Estimated by a model fitted to DFT

Crystal & Theory & Remark & Result \\
\hline
C2/m Ni$_{3}$Sn$_{4}$(001) deposited on I4/mmm MoSi$_{2}$(001) & ML-r²SCAN+rVV10 & - & interface separation energy 2.29 J m⁻² \\
P6$_{3}$/m Nb$_{3}$Se$_{4}$(11-20) deposited on P6$_{3}$/mmc Hf$_{3}$Al$_{3}$C$_{5}$(0001) & ML-r²SCAN+rVV10 & - & interface separation energy 1.49 J m⁻² \\
Fm-3m Cu(111) deposited on P-42$_{1}$c Pd$_{4}$Se(001) & ML-r²SCAN+rVV10 & - & interface separation energy 3.27 J m⁻² \\
I-4 Cu$_{2}$ZnSnS$_{4}$(100) deposited on I-42d ZnGeP$_{2}$(100) & ML-r²SCAN+rVV10 & - & interface separation energy 1.83 J m⁻² \\
Pm-3m TiRe(111) on P63/mmc Tb(10-11) & ML-r²SCAN+rVV10 & - & interface separation energy 3.83 J m⁻² \\
I4/mmm NbPd$_{3}$(112) deposited on I4/mcm Mo$_{5}$Si$_{3}$(101) & ML-r²SCAN+rVV10 & - & interface separation energy 4.19 J m⁻² \\
Im-3m Ta(100) deposited on Pm-3m CsAu(110) & ML-r²SCAN+rVV10 & this method failed a lab check: work of separation & interface separation energy 1.63 J m⁻² \\
Zr(0001) on GeO2(101) (rutile structure) & ML-r²SCAN+rVV10 & this method failed a lab check: a work of adhesion's change between two substrates & work of interfacial separation per unit area 5.88 J m⁻² \\